# Neural-network predictions for real and hypothetical materials (not first-principles results)

ML-r2SCAN+rVV10 run on amorphous Al83W17 oxide (remark: a learned potential made the glass) finished: tensile modulus = 122 GPa
ML-r2SCAN+rVV10 run on CsPt₃P₅Al (P3̄m1) finished: estimated band gap Eg = 0.00 eV
ML-r2SCAN meta-GGA run on ScGaS3 (Cmc21) finished: E_f = -1.50 eV/atom
ML-r2SCAN+U run on SrNi₂As₂O₈ (R3̄), (011̄5) facet, from the bulk band edges finished: ionization potential = 7.71 eV
ML-r2SCAN+rVV10 run on Ru (0001)–TaB (101) interface (remark: this method failed a lab check) finished: reversible work per unit area to separate the interface into two free surfaces = 4.97 J/m^2
ML-HSE06 hybrid DFT run on nickel palladium copper nitride (Ni₂PdCuN) (P4/mmm) finished: estimated band gap Eg = 0.00 eV
ML-r2SCAN+U and HSE06 run on sodium chromium cobalt oxide (Na₈CrCoO₁₀) (Cm) finished: electronic contribution to the dielectric constant = 3.16
ML-r2SCAN with HSE06 band edges run on NbPt₂ contact on ZnO (101̄0) (remark: this method failed a lab check) finished: φBn = -0.08 eV